Approximate values from a learned model for possibly hypothetical materials (not simulated directly).

Q: What does ML-DFT-r2SCAN give for SrAg2GeS4 (I-42m)?
A: The V/N is 22.6 Å^3/atom.

Q: What does ML-r²SCAN+rVV10 shifted to the HSE06 gap give for LaMgGeI (R-3m)?
A: The ordinary refractive index at 589 nm is 3.90.

Task: estimate the ML-DFT-HSE06 result for a Ge-for-Se substitution (Ge(Se)) in Ti5Se(PSe4)6 (R-3) (remark: further charges may be stable).
Answer: charge-state transition level (0/-) under the CBM 0.52 eV

Q: What does ML-r²SCAN+rVV10 shifted to the HSE06 gap give for C8H8Cl2CoN2O2 (C2/c)?
A: The refractive index extrapolated to infinite wavelength is 1.75.

Q: What does ML-DFT-r2SCAN give for NaLiYF5 (I4mm)?
A: The elastic tensor component C44 is 22.0 GPa.

Task: estimate the ML-r²SCAN+rVV10 result for BaCo2Se3 (Pm) (at 300 K).
Answer: κ_lat 0.60 W/(m K)

Task: estimate the ML-DFT-HSE06 result for KLaMo2O8 (I-4m2).
Answer: normal-incidence reflectance below the band gap 0.074

Task: estimate the ML-DFT-r2SCAN result for Zr4IrIn3 (P4/mmm).
Answer: absorptance averaged over the solar spectrum in the opaque limit 44.4 %

Task: estimate the ML-DFT-r2SCAN result for Cu4Pt2Al2B (I4/mmm).
Answer: transverse sound velocity 2.12 km s⁻¹

Task: estimate the ML-r²SCAN+rVV10 result for AgGaSiTe4 (I-4) (at 300 K).
Answer: κ-weighted median phonon speed 1.61 km s⁻¹

Q: What does ML-DFT-r2SCAN give for TiGa12 (Im-3)?
A: The daylight transmission at 10 nm thickness is 8.52 %.

Q: What does ML-r²SCAN+rVV10 give for TlCaInBr6 (Pmn21)?
A: The predicted smallest direct band-gap energy Eg,dir is 2.98 eV.

Task: estimate the ML-DFT-r2SCAN result for TiMoSi2 (P21).
Answer: cohesive energy (E_coh) 5.49 eV atom⁻¹

Q: What does ML-DFT-r2SCAN give for CaNiAgGe2 (I-4m2)?
A: The max. plasma freq. is 5.52 eV.

Q: What does ML-DFT-r2SCAN give for Sc3CuO (Cm)?
A: The K is 104 GPa.

Task: estimate the ML-r²SCAN+SOC result for RbLiZnPo2 (I-4m2).
Answer: spin splitting of the valence band 0.33 meV